# Properties predicted by machine learning (not first-principles results)

MnTa3Te8 (Pm) / ML-r²SCAN / shear modulus of elasticity 17.0 GPa